Q: What does ML-r²SCAN give for BaTi on amorphous Al2O3 with 2 O/nm² between them (remark: a learned potential made the glass; this method failed a lab check)?
A: The effective work function is 3.10 eV.

Task: estimate the ML-r²SCAN result for the a-Al2O3/crystalline Cu3Ni interface, with 2 O/nm² at the interface (remark: a learned potential made the glass; this method failed a lab check).
Answer: effective work function 5.34 eV

Q: What does ML-r²SCAN give for the a-Al2O3/Ca3Ru interface (remark: a learned potential made the glass; this method failed a lab check)?
A: The effective work function is 3.28 eV.

Task: estimate the ML-r²SCAN result for the a-HfO2/Nb3Lu interface (remark: a learned potential made the glass; this method failed a lab check).
Answer: effective work function 3.43 eV

Task: estimate the ML-r²SCAN result for the a-HfO2/Zr3Ti interface (remark: a learned potential made the glass; this method failed a lab check).
Answer: effective work function 3.54 eV

Q: What does ML-r²SCAN give for the a-Al2O3/Ba3Nb interface, with 2 O/nm² at the interface (remark: a learned potential made the glass; this method failed a lab check)?
A: The effective work function is 3.09 eV.

Task: estimate the ML-r²SCAN result for Mg3Si on amorphous HfO2 (remark: a learned potential made the glass; this method failed a lab check).
Answer: effective work function 3.24 eV

Q: What does ML-r²SCAN give for the a-HfSiO4/InAg interface (remark: a learned potential made the glass; this method failed a lab check)?
A: The effective work function is 4.17 eV.

Q: What does ML-r²SCAN give for the a-HfO2/crystalline Ir3Ni interface, with 2 O/nm² at the interface (remark: a learned potential made the glass; this method failed a lab check)?
A: The effective work function is 5.21 eV.

Q: What does ML-r²SCAN give for crystalline NiRh on amorphous HfO2 (remark: a learned potential made the glass; this method failed a lab check)?
A: The effective work function is 4.79 eV.

Task: estimate the ML-r²SCAN result for LaSi on amorphous ZrO2 with 7 O/nm² between them (remark: a learned potential made the glass; this method failed a lab check).
Answer: effective work function 3.55 eV

Q: What does ML-r²SCAN give for the a-HfO2/crystalline Ti3AlC4 interface, with 4.5 O/nm² at the interface (remark: a learned potential made the glass; this method failed a lab check)?
A: The effective work function is 3.63 eV.

Q: What does ML-r²SCAN give for the a-Al2O3/crystalline WOsC2 interface (remark: a learned potential made the glass; this method failed a lab check)?
A: The effective work function is 4.37 eV.

Task: estimate the ML-r²SCAN result for the a-ZrO2/crystalline NiPt interface (remark: a learned potential made the glass; this method failed a lab check).
Answer: effective work function 4.93 eV

Q: What does ML-r²SCAN give for the a-HfSiO4/Os3Tc interface, with 7 O/nm² at the interface (remark: a learned potential made the glass; this method failed a lab check)?
A: The effective work function is 5.62 eV.

Q: What does ML-r²SCAN give for the a-HfO2/crystalline Ta3MoC4 interface, with 4.5 O/nm² at the interface (remark: a learned potential made the glass; this method failed a lab check)?
A: The effective work function is 4.35 eV.

Task: estimate the ML-r²SCAN result for crystalline Pb3MoN4 on amorphous HfSiO4 (remark: a learned potential made the glass; this method failed a lab check).
Answer: effective work function 4.27 eV

Task: estimate the ML-r²SCAN result for the a-Al2O3/WNi3 interface (remark: a learned potential made the glass; this method failed a lab check).
Answer: effective work function 4.37 eV

Q: What does ML-r²SCAN give for the a-SiO2/Si3Cr interface (remark: a learned potential made the glass; this method failed a lab check)?
A: The effective work function is 4.25 eV.

Q: What does ML-r²SCAN give for the a-HfO2/largely disordered LaRu interface, with 2 O/nm² at the interface (remark: a learned potential made the glass; this method failed a lab check)?
A: The effective work function is 3.35 eV.

Q: What does ML-r²SCAN give for the a-HfO2/largely disordered Y3Pt interface (remark: a learned potential made the glass; this method failed a lab check)?
A: The effective work function is 3.34 eV.

Task: estimate the ML-r²SCAN result for the a-ZrO2/largely disordered HfRu interface, with 4.5 O/nm² at the interface (remark: a learned potential made the glass; this method failed a lab check).
Answer: effective work function 3.76 eV

Q: What does ML-r²SCAN give for the a-Al2O3/W3Cr interface (remark: a learned potential made the glass; this method failed a lab check)?
A: The effective work function is 4.05 eV.

Q: What does ML-r²SCAN give for the a-HfO2/crystalline TaZrN2 interface (remark: a learned potential made the glass; this method failed a lab check)?
A: The effective work function is 4.29 eV.

Q: What does ML-r²SCAN give for the a-HfSiO4/crystalline Ir3Cu interface, with 2 O/nm² at the interface (remark: a learned potential made the glass; this method failed a lab check)?
A: The effective work function is 5.56 eV.

Q: What does ML-r²SCAN give for La3Sb on amorphous HfO2 (remark: a learned potential made the glass; this method failed a lab check)?
A: The effective work function is 3.26 eV.

Q: What does ML-r²SCAN give for the a-HfO2/crystalline MoZrC2 interface, with 7 O/nm² at the interface (remark: a learned potential made the glass; this method failed a lab check)?
A: The effective work function is 4.11 eV.

Q: What does ML-r²SCAN give for the a-HfO2/MgPd interface (remark: a learned potential made the glass; this method failed a lab check)?
A: The effective work function is 3.66 eV.

Task: estimate the ML-r²SCAN result for the a-HfO2/crystalline TaV interface (remark: a learned potential made the glass; this method failed a lab check).
Answer: effective work function 3.81 eV

Q: What does ML-r²SCAN give for the a-HfO2/crystalline BiTiC2 interface (remark: a learned potential made the glass; this method failed a lab check)?
A: The effective work function is 4.15 eV.

Q: What does ML-r²SCAN give for the a-ZrO2/BaLa interface (remark: a learned potential made the glass; this method failed a lab check)?
A: The effective work function is 3.55 eV.

Task: estimate the ML-r²SCAN result for Sc3Sr on amorphous ZrO2 (remark: a learned potential made the glass; this method failed a lab check).
Answer: effective work function 3.52 eV